# Learned estimates of DFT results

When AgPt$_{2}$Se$_{4}$ (Fd-3m) is calculated with ML-r²SCAN (remark: without LO-TO splitting), the ω$_{max}$(Γ) is 228 cm-1.

We ran ML-r²SCAN on Mo$_{3}$O$_{16}$Ru$_{4}$Tl$_{4}$ (Pmma) (remark: without LO-TO splitting) and found that its ω$_{max}$(Γ) is 790 cm-1.

We ran ML-r²SCAN+rVV10 on Br$_{3}$H$_{4}$MnN (P6$_{3}$) (remark: without LO-TO splitting) and found that its ω$_{max}$(Γ) is 3409 cm-1.

We ran ML-r²SCAN on As$_{2}$K$_{3}$O$_{7}$ (Imma) (remark: without LO-TO splitting) and found that its ω$_{max}$(Γ) is 937 cm-1.

When Ag$_{2}$F$_{8}$Zn (P2$_{1}$/c) is calculated with ML-r²SCAN (remark: without LO-TO splitting), the ω$_{max}$(Γ) is 615 cm-1.

We ran ML-r²SCAN+rVV10 on BrMnPSe$_{2}$ (Pnma) (remark: without LO-TO splitting) and found that its ω$_{max}$(Γ) is 452 cm-1.

We ran ML-PBEsol+U on Ag$_{2}$NbO$_{6}$Sb (R-3) (remark: without LO-TO splitting) and found that its ω$_{max}$(Γ) is 822 cm-1.

We ran ML-r²SCAN on In$_{2}$Se$_{5}$Sr$_{2}$ (Ima2) (remark: without LO-TO splitting) and found that its ω$_{max}$(Γ) is 249 cm-1.